Estimates for ideal, clean interfaces

R32 Ni3S2(21-31) on P63/mmc Ti3Al(10-10) | ML-predicted r2SCAN+rVV10 | ideal work of separation 3.4 J/m²
tetragonal ZrH₂(112)/cubic Ag₂O(110) | ML-predicted r2SCAN+rVV10 (remark: this method failed a lab check: work of separation) | ideal work of separation 3.98 J/m²
rhombohedral MoB₂(101̄1)/rhombohedral KYS₂(0001) | ML-predicted r2SCAN+rVV10 (remark: this method failed a lab check: work of separation) | ideal work of separation 0.47 J/m²
orthorhombic ZrGe₂(021)/tetragonal CuGaSe₂(110) | ML-predicted r2SCAN+rVV10 (remark: this method failed a lab check: work of separation) | ideal work of separation 0.98 J/m²
Fe(110) on CaF2(111) (fluorite structure) | ML-predicted r2SCAN+rVV10 (remark: this method failed a lab check: a work of adhesion's change between two substrates) | ideal work of separation 0.65 J/m²
NiAl(110)/X2 oxyorthosilicate-type Y₂SiO₅(001) | ML-predicted r2SCAN+rVV10 (remark: this method failed a lab check: a work of adhesion's change between two substrates) | ideal work of separation 1.08 J/m²
hexagonal Be(101̄1)/cubic SrMg(110) | ML-predicted r2SCAN+rVV10 | ideal work of separation 1.89 J/m²
Pnnm CrB4(001) on Pnma LaGaO3(110) | ML-predicted r2SCAN+rVV10 (remark: this method failed a lab check: work of separation) | ideal work of separation 1.87 J/m²